Task: estimate the ML-r²SCAN+D3 result for amorphous Sb18Se61Te21 (remark: a learned potential made the glass).
Answer: estimated bandgap energy with band tails omitted 1.0 eV